Machine-learning estimates for possibly hypothetical materials

Q: What does ML-HSE06 give for AgAlTi2O6 [C2/c]?
A: The birefringence is 0.080.

Q: What does ML-HSE06 give for Sr3Al3N5 [P-1]?
A: The birefringence is 0.045.